Estimates, from a fitted model

For each compound: ML-estimated enthalpy of formation [eV/atom]; ML-estimated T_m [K]
Fe3Pd5: -0.14 1560
Nd6MnTe10: -1.53 1588
Cs3LaF6 [Fm-3m]: -3.49 1167
Sr3N2: -0.70 1527
Bi0.8As0.2: 0.01 583
SiMo13: -0.08 2557
Zr5Mn3: -0.15 1559
K4O6: -1.09 735
Sm2Hf2O7: -3.84 2625
Mg3Fe2: 0.03 1077
CoF [No. 221]: -1.56 1443
RbSbF4: -2.64 613
Co3P: -0.40 1380
Sr3AlO4Cl: -3.24 2042
CrGe2: -0.04 1200
Al3S4: -1.28 1303
K2WCl6: -1.63 799
Cd3N4: 0.36 923
AgS2Sc [No. 19]: -1.42 1484
Pt2O: -0.12 1483
Pb4O: -0.38 689
BrKO10SbY3: -2.56 1624
Cr2Ge2Te5: -0.28 998
Ag4HgBr6: -0.51 613